# Properties predicted by machine learning for possibly hypothetical materials (not simulated directly)

With ML-r2SCAN, we obtain for Ga6CuNi14Sn3Ir2 [P63mc] a lowest plasma frequency of 2.14 eV.
With ML-r2SCAN, we obtain for Y2Ag12P7 [P-6] a lowest plasma frequency of 1.27 eV.
With ML-r2SCAN, we obtain for CaPd2Ag [I4/mmm] a lowest plasma frequency of 4.88 eV.
With ML-r2SCAN, we obtain for VGe12Al6 [R-3] a lowest plasma frequency of 1.81 eV.
Calculations on YNbCu10 [Pmmm] with ML-r2SCAN yield a lowest plasma frequency of 3.13 eV.
With ML-r2SCAN, we obtain for NbNi2Pd [P4/mmm] a lowest plasma frequency of 3.80 eV.
Calculations on Sr2GeMgN [P-3m1] with ML-r2SCAN yield a lowest plasma frequency of 1.35 eV.
Calculations on IrPd8Ge2 [C2/m] with ML-r2SCAN yield a lowest plasma frequency of 2.82 eV.
Calculations on Y4SiGeS2 [P2/m] with ML-r²SCAN+rVV10 yield a lowest plasma frequency of 2.01 eV.
Calculations on TiTaAlGa [P4mm] with ML-r2SCAN yield a lowest plasma frequency of 3.84 eV.
With ML-r2SCAN, we obtain for Ca2Ni3CuGa4 [P-4m2] a lowest plasma frequency of 3.94 eV.
Calculations on ScTaNb3 [P-6m2] with ML-r2SCAN yield a lowest plasma frequency of 3.67 eV.
With ML-r2SCAN, we obtain for BaPdAu2 [Cmcm] a lowest plasma frequency of 2.58 eV.
With ML-r2SCAN, we obtain for Sr2RhCo [Amm2] a lowest plasma frequency of 1.51 eV.
With ML-r²SCAN+rVV10, we obtain for PdGaBi6 [R-3] a lowest plasma frequency of 4.56 eV.
Calculations on Ca3Zn7 [Cmmm] with ML-r2SCAN yield a lowest plasma frequency of 4.06 eV.
With ML-r2SCAN, we obtain for Co3Ni3Pd2Au2 [P6/m] a lowest plasma frequency of 4.88 eV.
Calculations on BaLaZn2 [P4/mmm] with ML-r2SCAN yield a lowest plasma frequency of 3.21 eV.
With ML-r2SCAN, we obtain for Sr2MnCu15Ge4RhAu7 [P-4m2] a lowest plasma frequency of 2.72 eV.
With ML-r2SCAN, we obtain for CdCoSi2 [P4/mmm] a lowest plasma frequency of 3.87 eV.
With ML-r2SCAN, we obtain for Tb5Ge3Si [P63/mcm] a lowest plasma frequency of 1.50 eV.
Calculations on TiIn7 [R-3m] with ML-r2SCAN yield a lowest plasma frequency of 4.05 eV.
With ML-r²SCAN+rVV10, we obtain for La6NiSb2 [P-62m] a lowest plasma frequency of 1.51 eV.
With ML-r2SCAN, we obtain for Sr2Pt4Hg3Ga [P-4m2] a lowest plasma frequency of 3.38 eV.